Crystal & Symmetry & System & Functional & Remark & Result \\
\hline
CuPdMn$_4$S$_8$ & F$\bar{4}$3m & - & ML-r2SCAN & - & plasma frequency ω$_p$ 2.29 eV \\
Cu$_2$V$_2$O$_7$ (111) & P2$_1$/c & - & ML-r2SCAN & - & E$_{vac}$ − E$_{VBM}$ 7.31 eV \\
amorphous GeSiAsTe (atomic ratio Ge:Si:As:Te = 14:10:9:67) & - & - & ML-r²SCAN+rVV10 & a learned potential made the glass & modulus of elasticity in tension 19.2 GPa \\
Ir(001)–C-terminated ζ-Fe2N-type W$_2$C(110) interface & - & - & ML-r²SCAN+rVV10 & this method failed a lab check & interfacial work of separation 4.46 J m-2 \\
Cd(HSO$_4$)$_2$ & P2$_1$/c & - & ML-r²SCAN+U & - & elastic shear modulus 16.0 GPa \\
Ba$_6$Fe$_2$Si$_2$BiSb & Cm & - & ML-HSE06 & - & estimated bandgap 0.42 eV \\
Pm-3m K3OI(100) on R-3m RbNdS2(0001) & - & - & ML-r²SCAN+rVV10 & this method failed a lab check & interfacial work of separation 0.60 J m-2 \\
Mo(110)–CuAl2-type W$_2$B(101) interface & - & - & ML-r²SCAN+rVV10 & this method failed a lab check & interfacial work of separation 5.43 J m-2 \\
1L MoSSe (Se side down) on a TaN(110) electrode & - & - & ML-r²SCAN+rVV10 & - & unrelaxed W$_{sep}$ 1.36 J m-2 \\
SBr$_4$O & P3 & - & ML-r²SCAN+rVV10 & - & electron band mass 1.53 m0 \\
IrV$_7$Se$_{16}$ & Cmmm & - & ML-r²SCAN+U & - & bulk elastic modulus 48.0 GPa \\
CaGa$_2$Cu$_{30}$Pd$_2$ & P$\bar{3}$ & - & ML-r2SCAN & - & electron-phonon resistivity at 300 K 6.4 uOhm cm \\
monolayer HfSe2 on NiTe2 & - & - & ML-r²SCAN+rVV10 & - & unrelaxed W$_{sep}$ 0.28 J m-2 \\
CoNiSi$_4$ & Fd$\bar{3}$m & neutral silicon vacancy (V$_{\mathrm{Si}}$), Si-rich & ML-r2SCAN & - & defect formation enthalpy ΔH$_f$ 2.02 eV \\
PbGa$_8$Si$_7$O$_{28}$ (10$\bar{1}$) & P1 & - & ML-r2SCAN & - & E$_{vac}$ − E$_{VBM}$ 7.97 eV \\
BiScO$_3$–SrHf$_{0.75}$Zr$_{0.25}$O$_3$ heterointerface, (001) orientation, at the in-plane lattice constant of NaSbO$_3$ & - & - & an ML model of a dielectric-dependent hybrid + SOC & this method failed a lab check & conduction-band offset (SrZr$_{0.25}$Hf$_{0.75}$O$_3$ minus BiScO$_3$) 1.23 eV \\
amorphous As87Al13 oxide & - & - & ML-r²SCAN+rVV10 & a learned potential made the glass & modulus of elasticity in tension 46.8 GPa \\
MgZnCdNi$_3$ & Cm & - & ML-r²SCAN, quasi-harmonic to first order & - & r2SCAN-calculated average linear thermal expansivity at T = 300 K 14.4 10⁻⁶/K \\
UVN$_2$ (112) & Pnma & - & ML-r2SCAN & - & work function Φ 3.54 eV \\
Mg$_2$CrNb$_2$O$_8$ & C2/c & - & ML-HSE06 & - & ε$_{inf}$ 4.42 \\
Cu(100)/ZnCN$_2$(110) & - & - & ML-r²SCAN+rVV10 with HSE06 band edges & this method failed a lab check & electron injection barrier 2.64 eV \\
Pm$_2$ZnS$_4$ (100) & Pnma & - & ML-r2SCAN & - & specific surface energy 0.63 J m-2 \\
Li(110)–Ti-terminated 211 MAX-type Ti$_2$GaC(0001) interface & - & - & ML-r²SCAN+rVV10 & this method failed a lab check & interfacial work of separation 2.13 J m-2 \\
Sr3Ta2Sb2V4 & I4/mmm & (001) surface & ML-BEEF-vdW, on RPBE's structures & - & Cl adsorption energy (BEEF-vdW) -2.59 eV \\